Output of a DFT surrogate for real and hypothetical materials

At the ML-r2SCAN meta-GGA level, NiAl3 [R-3m, No. 166] shows an E_form of -0.33 eV/atom.
At the ML-HSE06 hybrid DFT level, Nd3H6Cl2O6F [P2_1, No. 4] shows an E_form of -2.28 eV/atom.
At the ML-DFT (PBEsol) level, Al2Na3P3O12 [Ia-3d, No. 230] shows an E_form of -2.56 eV/atom.
At the ML-r2SCAN meta-GGA level, PbCuO2 [Pmna, No. 53] shows an E_form of -0.96 eV/atom.
At the ML-r2SCAN meta-GGA level, Er4K2O7 [P-31m, No. 162] shows an E_form of -3.36 eV/atom.
At the ML-r²SCAN0 level, ErScO3 [Pccn] shows an E_form of -3.92 eV/atom.
At the ML-r2SCAN meta-GGA level, Ta3CoN [Cmcm] shows an E_form of -0.66 eV/atom.
According to ML-r2SCAN meta-GGA, NbMgRbO4 [Pna2_1, No. 33] has an E_form of -2.75 eV/atom.
According to ML-r²SCANh, Hf7TiC16N32 [C2, No. 5] has an E_form of -0.56 eV/atom.
At the ML-r2SCAN meta-GGA level, Pt6SiH3 [P4mm, No. 99] shows an E_form of -0.20 eV/atom.
At the ML-r²SCAN+rVV10 level, CoInTaS5 [P63mc] shows an E_form of -0.75 eV/atom.
According to ML-r²SCAN+rVV10, Ba2HgGe [Fm-3m] has an E_form of -0.66 eV/atom.